In Li9OsH8I6N5 the ML-estimated volume per atom is 19.81 Å³ at room temperature.

Using Li0.7CoS0.2O1.8? Its ML-estimated band gap is 2.2 electron volts.

Right, the ML-estimated characteristic Debye temperature of SrCu2As1.9Sb0.1 is 258 K.

Working with W5Si2.5Ga0.5 (I4/mcm, No. 140)? Remember its ML-estimated unit-cell parameter c is 0.98 nm.